Machine-learning estimates, not calculations

3C-SiC, Sn at a C site beside Be in place of one C atom
functional: ML-predicted HSE06
binding energy (positive if they attract) (Be_C(-2) + Sn_C(0) → Be_C–Sn_C(-2)): 0.2 eV

monoclinic HfO2, Ta at a site normally held by Hf as a nearest neighbour of Re on the Hf sublattice
functional: surrogate HSE06
pair binding energy at total charge -1: 0.33 eV